compound, space group, method, remark, result
Ba3Pu5Sn7Ge9 (101), Imm2, ML-DFT (r2SCAN), -, surface energy 0.67 J m⁻²
Mg2RhB3, P-3m1, ML-DFT (r2SCAN), -, intrinsic resistivity at 300 K 23.3 micro-ohm cm
BeSc2GaZrN5, P3m1, ML-r²SCANh, without LO-TO splitting, top zone-centre optical mode 796 1/cm
CsKTl2Cl4, P2/m, ML-r²SCAN+rVV10, -, "Tr(κL)/3 of the isotopically pure material at 300 K (BTE, r2SCAN functional) 0.51 W/mK"
"tetragonal ThOTe(001)/hexagonal YSF(0001) stack, coincidence cell 4", -, ML-r²SCAN+rVV10, this method failed a lab check, work of separation per unit area 0.35 J m⁻²
"a-SiO2–GeO2 (97 mol% SiO2, 3 mol% GeO2)", -, ML-r²SCAN+rVV10, a learned potential made the glass, energy of formation ΔEf -2.94 eV per atom
a-(Ga2O3)0.276(ZnO)0.524(In2O3)0.103(ZrO2)0.097, -, ML-DFT (r2SCAN), a learned potential made the glass, static dielectric constant 13.7
amorphous Ti43Si40Al17 oxynitride with 30% N, -, ML-DFT (r2SCAN), a learned potential made the glass, predicted band gap (tail states included) 2.02 eV
Ba2LaAsO6, Fm-3m, ML-DFT (r2SCAN), -, electron band mass 0.67 m_e
SrBiTiO3F3, Pc, ML-hybrid DFT (HSE06), -, high-frequency dielectric constant 3.67
In0.25Ga0.75As0.625P0.375/In0.5Ga0.5As0.25P0.75 heterostructure (substrate: GaAs(001)), -, ML-HSE06+SOC, this method failed a lab check, CBO (In0.5Ga0.5As0.25P0.75 − In0.25Ga0.75As0.625P0.375) 0.06 eV
Nb4MnGaSi2 (101), I4/mcm, ML-DFT (r2SCAN), -, electron work function 4.15 eV
monolayer HfS2 on Ag(100), -, ML-r²SCAN+rVV10 with HSE06 band edges, this method failed a lab check, φBn 0.25 eV
Fr2PdCl4, P4/mmm, ML-r²SCAN+rVV10, -, effective mass of holes 7.1 m_e
Zr3Co–SiGe(110) interface, -, ML-DFT (r2SCAN), -, interfacial energy σ -0.68 J m⁻²
"a-HfO2–Na2O (94.7 mol% HfO2, 5.3 mol% Na2O)", -, ML-r²SCAN+rVV10, a learned potential made the glass, mass per unit volume 9.06 g/cm³